| crystal | symmetry | theory | static dielectric constant |
|---|---|---|---|
| rhombohedral Gd2Zr5O13 | R32 | ML-r2SCAN meta-GGA | 33.4 |
| monoclinic Y3Hf3Mo3O19 | P2/c | ML-r2SCAN+U, with HSE06's ε∞ | 23.6 |